Estimates for ideal, clean interfaces

- cubic NbC (100)/cubic Cu₃NbSe₄ (100) junction: ML-estimated r2SCAN+rVV10 (remark: this method failed a lab check: work of separation) ideal work of separation (W_sep) 1 J/m²
- cubic NiAl (111)/cubic CaS (100) junction: ML-estimated r2SCAN+rVV10 (remark: this method failed a lab check: work of separation) ideal work of separation (W_sep) 1.1 J/m²
- Fd-3m MgCu2(111) on I-42d ZnSnAs2(110): ML-estimated r2SCAN+rVV10 (remark: this method failed a lab check: work of separation) ideal work of separation (W_sep) 1.7 J/m²
- Tl(0001) on Nb2C(01−12) (anti-CdI2 structure): ML-estimated r2SCAN+rVV10 (remark: this method has passed no lab check, and failed one on pairs that react) separation work 1.9 J/m²
- hexagonal C (0001)/cubic MgAg (111) junction: ML-estimated r2SCAN+rVV10 ideal work of separation (W_sep) 0.7 J/m²
- cubic Ir₃Ge₇ (100)/tetragonal Mo₂N (001) junction: ML-estimated r2SCAN+rVV10 ideal work of separation (W_sep) 2.9 J/m²
- TiO₂ (100) (P4₂/mnm)/orthorhombic Pb₃O₄ (110) junction: ML-estimated r2SCAN+rVV10 ideal work of separation (W_sep) 0.3 J/m²
- cubic Fe (111)/tetragonal GeO₂ (110) junction: ML-estimated r2SCAN+rVV10 (remark: this method failed a lab check: work of separation) ideal work of separation (W_sep) 1.5 J/m²
- Fm-3m CoSi2(110) on I4/m Hf5Te4(100): ML-estimated r2SCAN+rVV10 ideal work of separation (W_sep) 1.6 J/m²
- cubic SmRh (110)/orthorhombic LaYO₃ (100) junction: ML-estimated r2SCAN+rVV10 (remark: this method failed a lab check: work of separation) ideal work of separation (W_sep) 1.8 J/m²
- hexagonal GaN (101̄0)/orthorhombic BiTaO₄ (110) junction: ML-estimated r2SCAN+rVV10 ideal work of separation (W_sep) 1.5 J/m²
- I4/mmm In(101) on Pbcn BiVO4(001): ML-estimated r2SCAN+rVV10 (remark: this method failed a lab check: work of separation) ideal work of separation (W_sep) 0.6 J/m²
- I41md NbAs(001) on Fm-3m KI(100): ML-estimated r2SCAN+rVV10 (remark: this method failed a lab check: work of separation) ideal work of separation (W_sep) 0.7 J/m²
- hexagonal ZrTe (101̄0)/orthorhombic NiB (010) junction: ML-estimated r2SCAN+rVV10 ideal work of separation (W_sep) 0.9 J/m²
- W (110) coating on Co2Si-type Ni₂Si (101): ML-estimated r2SCAN+rVV10 (remark: this method has passed no lab check, and failed one on pairs that react) separation work 4.8 J/m²
- P4/mmm NbRu(111) on I4/mmm TaNi2(110): ML-estimated r2SCAN+rVV10 ideal work of separation (W_sep) 4.9 J/m²
- trigonal ZrTe₂ (0001)/orthorhombic HfTe₅ (010) junction: ML-estimated r2SCAN+rVV10 ideal work of separation (W_sep) 0.2 J/m²
- P63/mmc AuSn(0001) on F-43m AlP(110): ML-estimated r2SCAN+rVV10 (remark: this method failed a lab check: work of separation) ideal work of separation (W_sep) 1.3 J/m²
- Pm-3m HfRu(110) on P-62m Pd2Ge(10-10): ML-estimated r2SCAN+rVV10 ideal work of separation (W_sep) 3.7 J/m²
- orthorhombic Pd₃S (001)/rhombohedral PdCoO₂ (0001) junction: ML-estimated r2SCAN+rVV10 ideal work of separation (W_sep) 3.4 J/m²
- Fm-3m Co2MnSi(111) on P63/mmc PtSn(10-11): ML-estimated r2SCAN+rVV10 ideal work of separation (W_sep) 3.6 J/m²
- cubic K₃OI (110)/cubic Gd₂O₃ (110) junction: ML-estimated r2SCAN+rVV10 ideal work of separation (W_sep) 1.5 J/m²
- cubic AuZn (110)/orthorhombic YGe (001) junction: ML-estimated r2SCAN+rVV10 ideal work of separation (W_sep) 2.1 J/m²
- cubic PdSb₂ (111)/hexagonal NbSe₂ (0001) junction: ML-estimated r2SCAN+rVV10 ideal work of separation (W_sep) 1.2 J/m²
- trigonal Ta₂C (011̄1)/hexagonal CuScO₂ (101̄0) junction: ML-estimated r2SCAN+rVV10 (remark: this method failed a lab check: work of separation) ideal work of separation (W_sep) 2.4 J/m²
- hexagonal BaAgP (101̄0)/tetragonal Sr₂TiO₄ (001) junction: ML-estimated r2SCAN+rVV10 ideal work of separation (W_sep) 0.6 J/m²
- cubic Co₂MnSi (111)/cubic Pb (100) junction: ML-estimated r2SCAN+rVV10 ideal work of separation (W_sep) 2.4 J/m²
- Pm-3m PrMg(100) on P4/nmm CuMnAs(001): ML-estimated r2SCAN+rVV10 ideal work of separation (W_sep) 2.7 J/m²
- hexagonal C (0001)/cubic SrF₂ (111) junction: ML-estimated r2SCAN+rVV10 (remark: this method failed a lab check: work of separation) ideal work of separation (W_sep) 0.2 J/m²
- P63/mmc Mo2GaC(10-12) on P42/mnm GeO2(110): ML-estimated r2SCAN+rVV10 (remark: this method failed a lab check: work of separation) ideal work of separation (W_sep) 1.6 J/m²
- I41/amd HfSiO4(110) on C2/c LaNbO4(010): ML-estimated r2SCAN+rVV10 ideal work of separation (W_sep) 1.1 J/m²
- cubic TiIr₃ (100)/cubic ZrIr₃ (110) junction: ML-estimated r2SCAN+rVV10 ideal work of separation (W_sep) 5.4 J/m²